# ML estimates for real and hypothetical materials

According to ML-r2SCAN+rVV10, the Sb₂Te (0001)/Ge (110) interface (remark: this method failed a lab check) has a work of separation W_sep of 0.8 J/m2.
According to ML-r2SCAN+U and HSE06, ScSbO₃ (P4/mmm) has a static εr of 22.
At the ML-HSE06 level, RbCdVCl₆ (C2) shows an estimated energy band gap of 3.0 eV.
According to ML-r²SCAN, Rb₉Sn₂Bi₂As₃F₂₈ (R3) has an effective mass (holes) of 10 m0.
According to ML-r2SCAN+U+rVV10, a (310) slab of Mg₂₄Zn₇GeO₃₂ (Pm-3m) has a valence band maximum below the vacuum level of 4.0 eV.
According to ML-rev-vdW-DF2, FrRbS (P6₃/mmc) has a ΔEf of -1.1 eV/atom.
At the ML-r²SCAN level, Mn₃N₂Al (Fd-3m) shows a bulk modulus of 130 GPa.
At the ML-GGA-PBEsol level, Pd5Pt3 (P4/mmm) shows a bulk resistivity at room temperature of 10 μΩ·cm.
At the ML-r2SCAN+rVV10 level, 1L SnS/Zn (0001) shows an unrelaxed W_sep of 0.5 J/m2.
At the ML-r²SCAN level, a (001) slab of Ca₂LaMg₃Al₃ZnN₈ (P2₁) shows an E_surf of 1.4 J/m2.
At the ML-HSE06 level, La on Mg's site in Mg2Si2As3P (C2) (remark: further charges may be stable) shows an E(+/0) - E_VBM of 1.8 eV.
At the ML-r²SCAN level, the Zr–P antisite pair in EuZrNi₇P₅ (R3) (charge: 0) shows an energy cost of swapping two nearby atoms of 3.2 eV.
According to ML-r²SCAN, a (100) slab of Ba₃TiTa₄O₁₅ (Pc) has an E_surf of 1.1 J/m2.
According to ML-r2SCAN+U, CaEuV2O6 (Pmn21) has a ħω_p of 1.2 eV.
According to ML-r²SCAN, Ni₂TaSi (P6₃mc) has a ħω_p of 2.8 eV.
According to ML-r2SCAN+rVV10 with HSE06 band edges, Cmcm ZrSi(010) on Fddd Ag2SO4(001) (remark: this method failed a lab check) has a Schottky barrier height for electrons of 0.8 eV.
At the ML-r2SCAN0 level, BaCa3O4 (Pm-3m) (remark: without LO-TO splitting) shows a top zone-centre optical mode of 423 cm⁻¹.
At the ML-r²SCAN level, Pb₃As₂S₈ (R-3c) shows a clamped-ion permittivity ε∞ computed with the r2SCAN functional of 7.2.
At the ML-HSE06 level, SrV6Se4O28 (P-4) shows a ΔEf of -1.6 eV/atom.
At the ML-r²SCAN level, Co₇Ag₄Au (P-1) shows a ħω_p of 5.3 eV.
According to ML-r2SCAN+rVV10 with HSE06 band edges, the Pd (111)/NaCl (110) (rock salt type) interface has a Schottky barrier height for electrons of 3.1 eV.
According to ML-HSE06, SrMnTeO₅ (C2/c) has an estimated energy band gap of 2.4 eV.
According to ML-r2SCAN+rVV10 with HSE06 band edges, I4/mmm In(110) on Fddd Sc2Te3(001) (remark: this method failed a lab check) has a Schottky barrier height for electrons of 0.2 eV.
According to ML-GW (G₀W₀@HSE06), CaCuGe₃ (Immm) has an estimated energy band gap of 0.1 eV.